Estimates, from a fitted model

For each compound: ML-estimated direct band gap [electron volts]; ML-estimated energy of formation [eV/atom]; ML-estimated energy gap [electron volts]
RbAl3Ir4O12, 1.15 -1.8 1.16
La3CuSiSe7, 2.23 -1.6 2.14
EuNbCuSe3, 1.10 -1.2 1.05
Cu3HgS3, 0.86 -0.27 1.10
Ge0.17Sn0.83S, 1.36 -0.48 1.28
Rb2InAu2SeCl9, 2.99 -1.1 2.47
Ge0.19Eu0.81Se, 1.60 -1.9 1.72
Cs2Dy0.95Bi0.05Cl5, 5.98 -2.4 5.53
SiIr4C4, 0.94 0.04 1.00
SiH6Ag2C6N4, 4.17 0.04 3.62
Ca2BiTaO6, 3.85 -2.8 3.13
Ca2ZrAg6Te7S9, 1.33 -0.59 1.09
ZnDyCuS3 (#63), 2.60 -1.4 2.32
Tl6MoSe12, 1.32 -0.28 1.15
BeAg2GeS4, 2.91 -0.53 2.89
HfIrSb, 1.90 -1.0 1.84
Cs3GdCl6, 5.95 -2.4 5.78
Si0.97Al0.03, 1.68 -0.02 1.04
K2Si2W, 0.94 -0.05 0.80
Rb3Bi2Cl9, 3.76 -1.6 3.02
Ge0.99Al0.01, 0.85 -0.01 0.75
BaO3 (#113), 4.24 -1.6 3.79
K2NiSn2, 0.63 -0.29 0.57
Rb2Ba6S7, 3.63 -2.2 3.52